Output of a DFT surrogate for real and hypothetical materials.

[ML-r²SCAN+rVV10 with HSE06 band edges] P4/nmm BiOF(001) on Pm-3m KMgF3(100): valence offset (film less substrate) = 1.53 eV
[ML-r²SCAN+rVV10 with HSE06 band edges] cubic SrF₂(110) on zinc-blende AlSb(110): valence offset (film less substrate) = -6.20 eV
[ML-r²SCAN+rVV10 with HSE06 band edges] Pca21 HfO2(100) on F-43m Li2AgSb(110): valence offset (film less substrate) = -5.05 eV
[ML-r²SCAN+rVV10 with HSE06 band edges] Fdd2 Au2O3(010) on Pnnm InS(100): valence offset (film less substrate) = -0.32 eV
[ML-r²SCAN+rVV10 with HSE06 band edges] tetragonal TmOI(001) on cubic BaSnO₃(100) (remark: 4f levels left out): valence offset (film less substrate) = -0.33 eV
[ML-r²SCAN+rVV10 with HSE06 band edges] orthorhombic SrZnO₂(001) on tetragonal PbTiO₃(100): valence offset (film less substrate) = -0.65 eV
[ML-r²SCAN+rVV10 with HSE06 band edges] orthorhombic Ag₃AsS₄(110) on cubic Rb₂S(110): valence offset (film less substrate) = -0.23 eV
[ML-r²SCAN+rVV10 with HSE06 band edges] pyroxene-type BiGaO₃(001) on cubic ZnSe(110): valence offset (film less substrate) = -1.47 eV
[ML-r²SCAN+rVV10 with HSE06 band edges] cubic MnSe(100) on hexagonal MoSe₂(0001): valence offset (film less substrate) = 0.48 eV
[ML-r²SCAN+rVV10 with HSE06 band edges] orthorhombic PdF₄(010) on cubic RbMnF₃(110): valence offset (film less substrate) = -0.95 eV
[ML-r²SCAN+rVV10 with HSE06 band edges] rhombohedral KLaS₂(0001) on cubic KMgF₃(100): valence offset (film less substrate) = 4.89 eV
[ML-r²SCAN+rVV10 with HSE06 band edges] R-3m Bi2Te2Se(0001) on Pm-3m SrZrO3(110): valence offset (film less substrate) = 1.58 eV
[ML-r²SCAN+rVV10 with HSE06 band edges] orthorhombic LaYO₃(001) on cubic Na₂Se(111): valence offset (film less substrate) = -0.73 eV
[ML-r²SCAN+rVV10 with HSE06 band edges] orthorhombic GeS(001) on orthorhombic PbCl₂(001): valence offset (film less substrate) = 2.19 eV
[ML-r²SCAN+rVV10 with HSE06 band edges] hexagonal BeO(112̄0) on orthorhombic Ag₃PS₄(010): valence offset (film less substrate) = -2.60 eV
[ML-r²SCAN+rVV10 with HSE06 band edges] cubic SrS(100) on cubic K₂Se(110): valence offset (film less substrate) = -0.34 eV
[ML-r²SCAN+rVV10 with HSE06 band edges] cubic KBr(100) on orthorhombic AgCuS(001): valence offset (film less substrate) = -2.51 eV
[ML-r²SCAN+rVV10 with HSE06 band edges] Pbam PbZrO3(001) on Cmc21 BaZnF4(010): valence offset (film less substrate) = 3.23 eV
[ML-r²SCAN+rVV10 with HSE06 band edges] orthorhombic Zn₂SnO₄(010) [spinel (110)] on orthorhombic InI(010): valence offset (film less substrate) = -2.30 eV
[ML-r²SCAN+rVV10 with HSE06 band edges] cubic RuSi(110) on orthorhombic V₂MoO₈(100): valence offset (film less substrate) = 1.74 eV
[ML-r²SCAN+rVV10 with HSE06 band edges] rock-salt LiH(100) on hexagonal MoSe₂(0001): valence offset (film less substrate) = 0.10 eV
[ML-r²SCAN+rVV10 with HSE06 band edges] hexagonal WSe₂(0001) on cubic CsPbCl₃(100): valence offset (film less substrate) = -0.26 eV
[ML-r²SCAN+rVV10 with HSE06 band edges] Fm-3m KCl(100) on R-3m CaCN2(11-20): valence offset (film less substrate) = -2.41 eV
[ML-r²SCAN+rVV10 with HSE06 band edges] F-43m InAs(110) on Fd-3m Si(110), fit 3: valence offset (film less substrate) = -0.17 eV